A fitted model's guesses for possibly hypothetical materials

amorphous Si0.6In0.4O1.8 on GaN by ML-r2SCAN with hybrid band edges (remark: a learned potential made the glass; this method failed a lab check) => CBM of the insulator relative to the semiconductor 0.71 eV
amorphous Si88Sr12 oxynitride with 9% N by ML-r2SCAN (remark: a learned potential made the glass) => static dielectric constant 5.51
melt-quenched amorphous (SrO)0.575(Al2O3)0.288(TiO2)0.118(La2O3)0.02 by ML-r2SCAN with HSE06's shift (remark: a learned potential made the glass; this method failed a lab check) => estimated optical band gap (Tauc) 4.94 eV
RbFeO2 (rubidium ferrite) (P-62c), (10-10) facet by ML-r2SCAN => E_surf 0.52 J/m²
RuO2 (110)/single-layer WSi2N4 junction by ML-r2SCAN+rVV10 => ideal work of separation (unrelaxed) 0.41 J/m²
junction between GeSn (6.25% Sn) and SiGe (43.75% Ge), strained to Si0.5Ge0.5 (001) by ML-HSE06+SOC (remark: this method failed a lab check) => VBM of the first layer relative to the second layer 0.70 eV
La3SiTe2 (Fddd), (103) facet by ML-r2SCAN+rVV10 => E_surf 0.70 J/m²
Pt3Sn (111)/single-layer Sb2Te3 junction by ML-r2SCAN+rVV10 with HSE06 band edges (remark: this method failed a lab check) => ΦBn -0.02 eV